ML-r2SCAN predicts that a $\mathrm{Vac_{O}}^{×}$ center in triclinic CsMgVO$_4$ (P$\bar{1}$) (O-rich chemical potentials) has a formation enthalpy of 5.35 eV.

ML-r2SCAN predicts that an orthorhombic Ni$_2$LiIr$_2$(010) slab (Cmcm) has a workfunction of 3.32 eV.

ML-r2SCAN gives tetragonal Ta$_4$Ga$_{12}$Ir$_3$Ru$_2$Rh$_5$ (I4$_1$/amd) a formation energy per atom of -0.58 eV per atom.

ML-DD-RSH-CAM gives Sb on Ba's site in BaSn2O3 (C2/c) (remark: further charges may be stable) a (0/1-) CTL above the VBM of 1.56 eV.

an ML model of a dielectric-dependent hybrid + spin-orbit coupling gives β-AlGaO3/β-AlIn0.5Ga0.5O3 on β-Al0.25Ga1.75O3(001) (remark: this method failed a lab check) a valence band offset ΔE$_v$ (positive if lower in β-AlIn$_{0.5}$Ga$_{0.5}$O$_3$) of -0.22 eV.

ML-r²SCAN+rVV10 gives the Ni(111)–1L HfSe$_2$ interface a W$_{ad}$ (unrelaxed) of 1.13 J m-2.

ML-r2SCAN gives the (110) face of Au$_3$Zn (R2) a surface energy of 0.91 J m-2.

ML-r²SCAN+rVV10 predicts that orthorhombic Ca$_2$(SO$_4$)S (Pbcm) has a formation energy per atom of -2.31 eV per atom.

ML-r²SCAN+rVV10 predicts that the rhombohedral MgB$_9$N(01$\bar{1}$5)/orthorhombic Si$_2$CN$_4$(100) interface (remark: this method failed a lab check) has a work of separation W$_{sep}$ of 2.15 J m-2.

ML-r2SCAN gives Ta7Fe17Ga8 (I4mm) a bulk modulus of 165 GPa.

ML-r²SCAN+rVV10 predicts that cubic Cs$_2$PbBr$_6$ (Fm$\bar{3}$m) (remark: without LO-TO splitting) has an ω$_{max}$(Γ) of 181 1/cm.

ML-r²SCAN and r²SCAN+rVV10 predicts that orthorhombic BaSb$_2$Te$_4$ (Fdd2) has a total (electronic + ionic) dielectric constant of 35.2.